Na4CaNi3(PO4)4 [P-3m1] by ML-r²SCAN+U, with HSE06's ε∞ => static dielectric constant 9.4
SrGaAlS4 [Fddd], (010) surface, from the bulk band edges by ML-DFT-HSE06 => IP 5.83 eV
HoLaN6O18 [No. 14] by ML-DFT-HSE06 => electronic part of the relative permittivity (εel) 2.56
Fd-3m YNi2(100) contact on Pn-3m Cu2O(110) by ML-r²SCAN+rVV10 with HSE06 band edges (remark: this method failed a lab check) => n-type SBH 0.52 eV
In0.5625Al0.4375As0.4375P0.5625/Al0.0625Ga0.9375As0.6875Sb0.3125 on In0.3125Al0.6875As(110) by ML-HSE06 with spin–orbit coupling (remark: this method failed a lab check) => CBO (Al0.0625Ga0.9375As0.6875Sb0.3125 relative to In0.5625Al0.4375As0.4375P0.5625) -0.25 eV
AgCo7 [No. 225], Ag–Co antisite pair, charge: 0 by ML-DFT-r2SCAN => antisite pair formation energy (nearby sites) -0.11 eV
VBO4 [No. 141] by ML-DFT-r2SCAN => enthalpy of formation -2.45 eV/atom
R-3m CuCrO2(1-102) on C2/m TaSb2(10-1), fit 3 by ML-r²SCAN+rVV10 (remark: this method failed a lab check) => ideal work of separation 0.71 J m⁻²